Sr$_{2}$Mg$_{4}$As$_{2}$PN (P2$_{1}$/c, No. 14)
functional: ML-DFT (r2SCAN)
r2SCAN-calculated ε$_{inf}$: 7.28

K$_{3}$PaAl$_{4}$O$_{10}$ (Cmmm, No. 65)
functional: ML-DFT (r2SCAN)
optical dielectric constant: 2.78

MnSn$_{2}$Cl$_{6}$ (P4$_{2}$/mnm, No. 136)
functional: ML-r2SCAN+U+rVV10 and HSE06
optical dielectric constant: 4.06

YAg$_{3}$PdO$_{4}$ (C2/m, No. 12)
functional: ML-hybrid DFT (HSE06)
optical dielectric constant: 5.85